Surrogate-model predictions

ML-r2SCAN+rVV10 gives orthorhombic Ru$_{4}$Si$_{3}$(001)/cubic YPt$_{2}$(110) a work of separation of 4.15 J m⁻².
ML-r2SCAN+rVV10 gives orthorhombic Y$_{3}$Ge$_{4}$(001)/cubic Ti$_{2}$C(111) a work of separation of 3.33 J m⁻².
ML-r2SCAN+rVV10 predicts that orthorhombic NiGe(001)/orthorhombic BaCu$_{2}$Se$_{2}$(100) (remark: this method failed a lab check: work of separation) has a work of separation of 1.73 J m⁻².
ML-r2SCAN+rVV10 predicts that Pt(001) on B-ended ZrB2(0001) (aluminium diboride structure) (remark: this method has passed no lab check, and failed one on pairs that react) has a work of separation of 5.03 J m⁻².